A fitted model's guesses for real and hypothetical materials (not first-principles results)

amorphous Y35Nb35Au30 oxide | ML-r2SCAN (remark: a learned potential made the glass) | ε(0): 20.5
interface of Ba0.5Ca0.5TiO3 with Ba0.5Sr0.5TiO3, coherently strained to (001)-oriented PbGeO3 | an ML model of a dielectric-dependent hybrid+SOC (remark: this method failed a lab check) | conduction-band offset (Ba0.5Sr0.5TiO3 minus Ba0.5Ca0.5TiO3): -0.04 eV
Zr2Rh2In3 (space group C2/m) | ML-r2SCAN | modulus of rigidity: 49 GPa
C8H8K2O8Zn (space group C2/c, no. 15) | ML-r²SCAN and r²SCAN+rVV10 | static k value: 4.57
BaPdCuGe (space group P4/nmm) | ML-r2SCAN | predicted band gap: 0.00 eV
C9H7NOS2 (space group P2_1/c, no. 14) | ML-PBE0 | high-frequency dielectric constant: 3.15
BaNi2S4 (space group P2_1/m, no. 11), single Ni ↔ S site swap, charge: 0 | ML-r2SCAN | site-exchange energy for two neighboring atoms: 2.73 eV
Cd2AgI2Br3(0 1 0) slab (space group Pnc2, no. 30) | ML-RPBE | DFT-RPBE OH adsorption energy: 1.58 eV
Ce2Ge2Te5 (space group R-3m, no. 166) | ML-r²SCAN+rVV10 | predicted band gap: 0.27 eV
Na2YTl2MoNO5 (space group P2/c), (011) surface | ML-r2SCAN | surface energy γ: 0.37 J m-2
Rb6CuAg2Au9I24 (space group Cm, no. 8) | ML-r²SCAN+rVV10 | enthalpy of formation: -0.55 eV/atom
amorphous Si58B42 oxynitride with 29% N | ML-r²SCAN+rVV10 (remark: a learned potential made the glass) | density: 2.22 g/cm^3
Y3CuGeSe7 (space group P63), Cl on Se's site, in the growth that favours it most | ML-r²SCAN with HSE06 band edges (remark: further charges may be stable) | defect formation energy at mid-gap: 0.99 eV
Ba3Sc2Cr2Bi2O5 (space group I4/mmm, no. 139), single Cr ↔ Sc site swap, charge: 0 | ML-r2SCAN | site-exchange energy for two neighboring atoms: 2.15 eV
ZnNiB2O5(0 0 1) slab (space group P-1, no. 2) | ML-r2SCAN | VBM depth below vacuum: 6.01 eV
AlCrSnO6 (space group P42nm), (100) surface | ML-r2SCAN | workfunction: 6.95 eV